compound  space group  system  method  remark  result
amorphous Si₀.₆₄La₀.₃₆O₀.₄₇N₀.₉  -  -  ML-r2SCAN+rVV10  a learned potential made the glass  formation energy per atom (E_form) -2.01 eV atom⁻¹
SrTh3CTi3  R3m  (01-18) surface  an ML model of the study of adsorption in HSE06 (starting from r2SCAN's structures)  -  HSE06-calculated fluorine adsorption energy ΔE_F -2.97 eV
hexagonal LuTa₇O₁₉  P-6c2, #188  -  ML-r2SCAN  -  effective mass of electrons 3.0 mₑ
orthorhombic MoSr₂B₄  Immm, #71  -  ML-r2SCAN  -  plasma frequency 3.29 eV
ZnSe/Hg0.0625Mg0.9375S0.8125Se0.1875 on GaAs(110)  -  -  ML-HSE06 + spin-orbit coupling  this method failed a lab check  conduction band offset ΔE_c (positive if lower in ZnSe) 0.17 eV
triclinic La₄NbGe₃RhAuN₄  P-1, #2  -  ML-r2SCAN  -  estimated energy band gap 0.00 eV
monoclinic Cs₄K₃YMg₂Br₁₄  Cc, #9  -  ML-r2SCAN+rVV10  -  valence-band hole effective mass 7.7 mₑ
cubic Si₃P₂H₆  I2₁3, #199  -  ML-r2SCAN  -  effective mass of electrons 1.31 mₑ